ML-estimated band gap [Mn0.06Fe1.94O3] = 2.09 eV
ML-estimated shear modulus [TbGe8Co2] = 60 GPa
ML-estimated lattice parameter [Sr2TaSe6 [P42/nmc, No. 137]] = 10.4 Å
ML-estimated band gap [HfSTe] = 1.01 eV